Neural-network predictions for known or invented materials:

Task: estimate the ML-r2SCAN+rVV10 result for NaSrPS4 (space group P21/m, No. 11).
Answer: CBM effective mass 0.79 m_0

Task: estimate the ML model of a dielectric-dependent hybrid with spin–orbit coupling result for PbZrO3/K0.5Na0.5Ta0.5Nb0.5O3 on BaZr0.75Sn0.25O3(001) (remark: this method failed a lab check).
Answer: barrier height for electrons going from PbZrO3 to K0.5Na0.5Ta0.5Nb0.5O3 -0.95 eV

Q: What does ML-DFT (r2SCAN) give for H3PdGaO4 (space group P-3m1)?
A: The formation energy per atom is -1.13 eV atom⁻¹.

Q: What does ML-r2SCAN+rVV10 give for Ca3GaAs3 (space group Pnma, No. 62)?
A: The CBM effective mass is 0.34 m_0.

Task: estimate the ML-DFT (r2SCAN) result for ThZnH6 (space group R-3m).
Answer: CBM effective mass 0.70 m_0

Q: What does ML-DFT (r2SCAN) give for a neutral vacancy on the aluminum sublattice in Zn3GaAl3 (space group R-3, No. 148) (Al-rich)?
A: The defect formation enthalpy ΔHf is 0.26 eV.

Task: estimate the ML-r2SCAN+rVV10 result for Al2SeS2O (space group I41/acd, No. 142).
Answer: formation energy per atom -1.52 eV atom⁻¹

Task: estimate the ML-r2SCAN+rVV10 with HSE06 band edges result for a TaS2 contact to ML WSi2N4 (remark: this method failed a lab check).
Answer: electron Schottky barrier 2.40 eV